* Cr3YBa2O8 (space group #123): ML-r2SCAN+U elastic stiffness constant C33 221 GPa
* Ca2Ni2Rh (space group R-3m): ML-r2SCAN+rVV10 elastic stiffness constant C33 81 GPa
* Sr2PdCuP2 (space group P-6m2): ML-r²SCAN elastic stiffness constant C33 120 GPa
* YCa2Sb9 (space group #166): ML-r²SCAN elastic stiffness constant C33 66 GPa
* C22H19NOSe (space group #1): ML-r2SCAN+rVV10 elastic stiffness constant C33 18 GPa
* Ba4CaZn5Rh (space group Cmcm): ML-r²SCAN elastic stiffness constant C33 39 GPa
* Ga2Fe9Hf (space group #123): ML-r²SCAN elastic stiffness constant C33 203 GPa
* GaNb4Ta3 (space group #47): ML-r²SCAN elastic stiffness constant C33 249 GPa